Estimates, from a fitted model

For each compound: ML-estimated band gap [eV]; ML-estimated thermal conductivity [W m⁻¹ K⁻¹]; ML-estimated formation enthalpy [eV/atom]; ML-estimated highest zone-centre phonon frequency [cm⁻¹]
Ge0.98Si0.02S: 1.64 1.83 -0.36 360
Li3BiO4: 2.90 3.10 -1.74 622
RbBiC4N4O4: 3.68 1.58 -0.64 2079
In0.25Al0.75Ag1.75As5.75Se11: 1.40 0.72 -0.23 342
Sr2Ni0.94Zn0.06TeO6: 3.88 2.66 -2.26 759
Ge3InN5: 2.67 20.4 -0.19 886
AsSeOs: 0.99 10.8 -0.36 343
Fe0.102Pb0.068ZrSe2: 0.69 2.01 -1.43 256
Zn2CoI4F19: 3.42 0.89 -1.79 639
Zn2SnMoO7: 3.53 2.12 -1.86 937
Rb0.8Cs0.2GdSe2: 3.02 1.47 -1.96 183
MnZn2AgSe4: 2.09 1.62 -0.67 241
Hf0.05Zr0.95Se2: 1.10 5.1 -1.51 254
Nd3MoS7: 1.38 1.13 -1.81 416
Cd4OCl6: 4.18 1.02 -1.33 451
Sb1.97Ni0.03S3: 1.65 1.16 -0.28 332
Ba0.95Ti0.9Cu0.1O3: 2.82 2.28 -3.34 693
Cs3Sb1.91Bi0.09Cl9: 2.89 0.368 -1.59 308
RbCrSnS4: 1.34 1.02 -0.92 398
InHg4P1.77Br4.23: 2.14 0.419 -0.52 376
LiLaGeSe4 (space group Ama2): 2.21 1.07 -1.31 351
Cd3As1.3P0.7: 0.19 1.61 -0.17 285
Pb2MgMoO6: 2.72 1.51 -1.94 848
TiIr0.95Ga0.05Sb: 1.76 8.7 -0.81 240